Estimated by a model fitted to DFT

ML-estimated r2SCAN+rVV10 gives a Sr(111)/KCl(110) stack (remark: this method failed a lab check: a work of adhesion's change between two substrates) an ideal work of separation (W_sep) of 0.4 J/m².
ML-estimated r2SCAN+rVV10 gives an Al3Sc(111)/Mo2B(101) stack (remark: this method has passed no lab check, and failed one on pairs that react) an ideal work of separation (W_sep) of 3.6 J/m².